Estimates, from a fitted model

Columns: ML-estimated highest optical mode frequency [cm⁻¹]; ML-estimated melting point [kelvin]; ML-estimated enthalpy of formation from the elements [eV/atom]; ML-estimated atomic volume Ω [Å³]; ML-estimated thermal conductivity k [W/(m K)]
Tm2Sc4O9, 697 2500 -3.95 12.37 6.0
PtSnO4, 777 1700 -1.28 11.34 28.6
PdSe6O2 [#2], 593 640 -0.25 22.5 2.69
Al3Sb2P, 406 1500 -0.41 25.9 16.9
InCrSeO6, 813 1400 -1.55 11.19 4.91
Ti0.09Fe2.91O4, 645 1600 -1.71 10.28 6.0
Dy2Ru2O7 [#227], 697 2000 -2.50 11.91 3.82
Si6Br4O2, 867 810 -0.89 24.8 3.01
Er7Fe2Sb0.4Te1.6, 194 1500 -0.61 24.9 1.05
SnTe1.84Se0.16, 190 840 -0.25 31.5 0.87
Sc6Sn2S, 359 1900 -0.96 21.7 2.80
Ba6S5Se, 199 2200 -2.39 33.0 3.11
EuBiO3, 554 1700 -2.44 15.19 2.74
ErF6NaRb2, 482 1300 -3.61 17.07 1.60
Cs2WF6, 586 890 -2.92 19.45 1.39
SmTl3Co3F15, 561 940 -2.50 14.86 0.98
ZnAgSb, 151 840 -0.07 20.9 18.9
AsCoMoO7, 1021 1200 -1.59 13.00 2.98
CsY2CN3O9, 1897 930 -1.60 14.16 1.26
BaEuCrO4, 628 2000 -3.05 13.88 3.16
LaTlSe, 159 1500 -1.38 29.0 7.2
K2PtMn2, 277 1100 -0.14 28.7 3.75
Li3MgN8, 1911 750 -0.19 10.54 4.99
CoNaO6Si2, 1061 1600 -2.58 10.41 5.4
V4K2O11, 1044 1000 -2.40 14.50 2.15
DyMn4As7O22, 918 1300 -1.85 12.99 3.19
BiC4Cl2O4, 1962 540 -0.68 18.81 1.72
LiPdTi2, 382 1300 -0.31 15.49 23.7
Sb2Te2F3, 366 650 -1.31 24.1 1.28
Eu3Co5O12, 703 1800 -2.16 11.31 5.7
HgSb2Se4, 219 770 -0.25 27.2 0.61
K4SrOs3O12 [Im-3m], 797 1300 -1.67 14.36 1.94